Machine-learned estimates follow: all values approximate what the named method would give, and none is a calculation or measurement. Some random noise has been added.

With ML-predicted r2SCAN, the dopant segregation energy (best interface site relative to the semiconductor interior, negative if the interface is preferred) for the O interstitial at the interface between Bi and Si(001) (remark: an idealized interface) is -0.4 eV.
The dopant segregation energy that ML-predicted r2SCAN assigns to Ir on Si(001) with an extra Al atom between lattice sites at the interface (remark: an idealized interface) is about -3.44 eV.
ML-predicted r2SCAN puts the segregation energy per atom (most stable interface position minus a position inside the semiconductor) for the B_i defect at the Ge(111) face beneath a layer of Ru (remark: an idealized interface) at about -4.0 eV.
Our ML-predicted r2SCAN estimate of the best-site segregation energy (interface minus semiconductor interior) for the Li_i defect at the interface between FeB4 and SiGe(001) (remark: an idealized interface) is -0.27 eV.
Using ML-predicted r2SCAN, we find that the dopant segregation energy for Sb on a host lattice site at the plane of contact between MoSi2 and Ge(001) (remark: an idealized interface) is about -1.12 eV.
Within ML-predicted r2SCAN, the dopant segregation energy (positive if the dopant prefers the semiconductor interior to every interface site) for the S interstitial located at the Ge(001)/Mo8P5 boundary (remark: an idealized interface) comes to -3.1 eV.
The segregation energy per dopant atom for As occupying one Si site at the MgPd (relaxed from COD 1538006)/Si(111) interface (remark: an idealized interface), according to ML-predicted r2SCAN, is -0.72 eV.
Result for the Pd interstitial placed at the amorphous Al0.6Ti0.4O1.7-on-Si(001) interface (remark: an idealized interface; a learned potential made the glass), ML-predicted r2SCAN level, best-site segregation energy (interface minus semiconductor interior): -0.54 eV.
ML-predicted r2SCAN energy of segregation (dopant at the optimal interface site minus dopant in the semiconductor) for the Ni5Ga3/Si(111) heterointerface hosting a single Bi atom replacing Si (remark: an idealized interface): -0.5 eV.
Method: ML-predicted r2SCAN; property: dopant segregation energy; structure: an interstitial Ru atom at the interface of Zr5Si3 (Mn5Si3 type) on Si(111) (remark: an idealized interface); value: -3.4 eV.
When an interface between HfW2 and Si(110) containing substitutional In (remark: an idealized interface) is treated with ML-predicted r2SCAN, the segregation energy (final minus initial energy as the dopant leaves the semiconductor interior for the best interface site) is about -0.9 eV.
Modelling the B_Si substitutional defect at the buried interface of Ga-covered Si(110) (remark: an idealized interface) with ML-predicted r2SCAN, one finds that the dopant segregation energy is -0.4 eV.
For Be on a host lattice site sitting between the amorphous Sc2O3 film and the Si3Ge(001) surface (remark: an idealized interface; a learned potential made the glass), ML-predicted r2SCAN gives the interface segregation energy (lowest-energy interface site minus semiconductor bulk site) as about -0.96 eV.
If ML-predicted r2SCAN is used for a single Ge atom replacing Si at the plane of contact between PdCu3 and Si(110) (remark: an idealized interface), the resulting dopant segregation energy (positive if the dopant prefers the semiconductor interior to every interface site) is about 0.6 eV.
